Estimated by a model fitted to DFT

Crystal & Method & Remark & Work of separation [J/m^2] \\
\hline
film of tetragonal Zr2Si(101) on orthorhombic NiSi(001) & ML-r2SCAN+rVV10 & - & 3.82 \\
P4/mmm MnPt(001) on P-6m2 NbN(10-10) & ML-r2SCAN+rVV10 & - & 3.63 \\
film of orthorhombic ZrGe2(010) on orthorhombic BaB2Se6(001) & ML-r2SCAN+rVV10 & this method failed a lab check: work of separation & 1.47 \\
P-3m1 La2O2Se(0001) on P63mc PbI2(0001) [4H polytype] & ML-r2SCAN+rVV10 & - & 0.22 \\